Surrogate-model predictions

At the surrogate r²SCAN+rVV10 level, Sn(100) on top of HfSi₂(101) (remark: this method has passed no lab check, and failed one on pairs that react) shows a work of separation of 1.53 J/m².
At the surrogate r²SCAN+rVV10 level, tetragonal PdHg(101) on a c-BN(110) substrate (remark: this method failed a lab check: work of separation) shows a work of separation of 0.66 J/m².